Every entry in this file is a machine-learned estimate of what the listed functional would return, not a calculated or measured result. Some random noise has been added.

The table lists the ML-r2SCAN meta-GGA segregation energy (dopant energy at the best interface site minus that inside the semiconductor) for an extra molybdenum atom between lattice sites at the Gd₃Si₅ (AlB2 type with ordered vacancies)/SiGe(110) interface (remark: an idealized interface) as -3.6 eV.
Within ML-HSE06 hybrid DFT, the binding energy of the complex (positive = bound) for neutral pair from neutral constituents for a Ta–O defect pair (Ta$_{\mathrm{Ge}}$–O$_{\mathrm{Ge}}$) in Ge comes to 2.6 eV.
With ML-HSE06 hybrid DFT, the binding energy of the complex (positive = bound) for neutral defects for a nearest-neighbor Hf_i–Zr_i pair in CuAu-type In0.5Ga0.5As (ordered alloy phase) is 0.8 eV.
ML-HSE06 hybrid DFT | the niobium–calcium complex (NbSi–CaGe) in zinc blende Si0.5Ge0.5 (ordered alloy phase) | association energy (positive = bound) for neutral pair from neutral constituents | 3.4 eV
If ML-r2SCAN meta-GGA is used for nitrogen occupying one Si site at the junction of Ta₅B₆ and Si(110) (remark: an idealized interface), the resulting bulk-to-interface transfer energy (dopant energy at the best interface site minus that in the semiconductor) is -2.8 eV.
ML-r2SCAN meta-GGA interface segregation energy (referenced to the dopant inside the semiconductor, negative if the best interface site attracts it) for the TiSi₂/Ge(111) interface with boron on a host lattice site (remark: an idealized interface): about -1.1 eV.
In the ML-HSE06 hybrid DFT description of a Sc-on-Si substitution paired with a F-on-Ge substitution in zinc-blende SiGe (chemically ordered alloy), the complex binding energy for neutral pair from neutral constituents (positive if bound) is 3.8 eV.
The relaxed work of separation (impurity left on the energetically preferred surface) that ML-r2SCAN+rVV10 assigns to the RuAl(110)-on-NbB(111) interface carrying chlorine impurities at 1.3e15 cm⁻² (remark: this method has passed no lab check, and failed one on pairs that react) is 1.6 J m-2.
When a defect pair of scandium incorporated on the germanium sublattice and interstitial vanadium in zinc-blende GeSi (alloy in an ordered configuration) is treated with ML-HSE06 hybrid DFT, the binding energy (positive if bound) for neutral defects is about 2.2 eV.
The ML-r2SCAN meta-GGA value of the work of separation after relaxation for an overlayer of V(110) on La₂SiO₅(1̄01) with carbon at a coverage of 1/4 ML at the buried interface (remark: not checked against measurements) is about 1.7 J m-2.
At the ML-HSE06 hybrid DFT level, the binding energy (positive if they attract) (between neutral defects) for the O-Pt pair (O_Si–Pt_i) in Si is 2.55 eV.
Q: What is the ML-HSE06 hybrid DFT association energy (energy released on pairing) for neutral defects for interstitial Ag neighboring interstitial Li in germanium (Ge)? A: 1.10 eV.
In this work, the segregation energy per dopant atom for the Cl_i defect at an interface site in the HfRh/Si(111) stack (remark: an idealized interface) at the ML-r2SCAN meta-GGA level is -2.1 eV.
Note on one ruthenium atom in an interstitial position sitting between the Sc film and the Si(100) surface (remark: an idealized interface): best-site segregation energy (interface minus semiconductor interior) with ML-r2SCAN meta-GGA is -2.5 eV.
The ML-r2SCAN meta-GGA result for the interfacial segregation energy of ScSb on Ge(100) with an interstitial gold atom at the interface (remark: an idealized interface) is -2.4 eV.
